Crystal  Symmetry  System  Theory  Remark  Formation energy in the -1 charge state with the Fermi level at the valence band maximum [eV]
Lu2Sn2O7  Fd-3m  Zr on Lu's site, in the growth that favours it most  ML-r2SCAN with HSE06 band edges  further charges may be stable  6.14
SrGaAlS$_4$  No. 125  Mg replacing Ga (MgGa), in the growth limit that most favours this defect  ML-r2SCAN with HSE06 band edges  further charges may be stable  2.34
Zr$_3$N$_4$  No. 62  H interstitial (H$_{i}$), in the growth limit that most favours this defect  ML-r2SCAN with HSE06 band edges  further charges may be stable  3.54
CdZn3Se4  P-4m2  Li on Cd's site, in the growth that favours it most  ML-r2SCAN+rVV10 with HSE06 band edges  further charges may be stable  1.00
Li$_2$GaAlTe$_4$  No. 82  Ga on the Al site (GaAl), in the growth limit that most favours this defect  ML-r2SCAN+rVV10 with HSE06 band edges  further charges may be stable  2.76
CaPrAgTe3  P21/m  Ca vacancy, in the growth that favours it most  ML-r2SCAN+rVV10 with HSE06 band edges  further charges may be stable  1.69
c-BN  -  N self-interstitial (N$_{i}$), in the growth limit that most favours this defect  ML-r2SCAN with HSE06 band edges  further charges may be stable  11.88
Mg$_4$Se$_3$O  No. 160  Cl replacing O (ClO), in the growth limit that most favours this defect  ML-r2SCAN with HSE06 band edges  further charges may be stable  4.67
Mg$_2$P$_2$Se$_6$  No. 148  Si replacing Se (SiSe), in the growth limit that most favours this defect  ML-r2SCAN+rVV10 with HSE06 band edges  further charges may be stable  5.03
Mg$_2$Ge$_2$AsP$_3$  No. 5  Nd replacing Mg (NdMg), in the growth limit that most favours this defect  ML-r2SCAN with HSE06 band edges  further charges may be stable  4.90
PKU-5 (Al4B6O15)  -  F on O's site, in the growth that favours it most  ML-r2SCAN with HSE06 band edges  further charges may be stable  7.56
HoAsO4  I41/amd  C on As's site, in the growth that favours it most  ML-r2SCAN with HSE06 band edges  further charges may be stable  4.31
CuGaSSe  No. 24  Cu-site vacancy (VCu), in the growth limit that most favours this defect  ML-r2SCAN+rVV10 with HSE06 band edges  further charges may be stable  0.59
Zn$_2$Si$_2$AsP$_3$  No. 5  Cr replacing Si (CrSi), in the growth limit that most favours this defect  ML-r2SCAN with HSE06 band edges  further charges may be stable  2.47
InAs  No. 186  Ag replacing In (AgIn), in the growth limit that most favours this defect  ML-r2SCAN+rVV10 with HSE06 band edges  further charges may be stable  1.87
Ba$_3$InSe$_4$Br  No. 140  Pt replacing Se (PtSe), in the growth limit that most favours this defect  ML-r2SCAN+rVV10 with HSE06 band edges  further charges may be stable  3.95
bixbyite Ga$_2$O$_3$  -  O self-interstitial (O$_{i}$), in the growth limit that most favours this defect  ML-r2SCAN with HSE06 band edges  further charges may be stable  7.18
Bi2O2(TeO3)  Aem2  Cl on O's site, in the growth that favours it most  ML-r2SCAN+rVV10 with HSE06 band edges  further charges may be stable  4.60
Ag$_2$CdSnSe$_2$S$_2$  No. 42  N replacing S (NS), in the growth limit that most favours this defect  ML-r2SCAN+rVV10 with HSE06 band edges  further charges may be stable  4.08
Ca3PbSe4  Pmmm  Li on Pb's site, in the growth that favours it most  ML-r2SCAN with HSE06 band edges  further charges may be stable  0.66
WSeS  No. 164  vanadium replacing W, in the growth limit that most favours this defect  ML-r2SCAN+rVV10 with HSE06 band edges  further charges may be stable  0.51
MgCdSe$_2$  No. 26  Co replacing Cd (CoCd), in the growth limit that most favours this defect  ML-r2SCAN+rVV10 with HSE06 band edges  further charges may be stable  2.92
Ba$_3$W$_2$O$_9$  No. 167  N replacing O (NO), in the growth limit that most favours this defect  ML-r2SCAN with HSE06 band edges  further charges may be stable  4.34
Ca5Sn3O11  C222  Ca vacancy, in the growth that favours it most  ML-r2SCAN with HSE06 band edges  further charges may be stable  5.06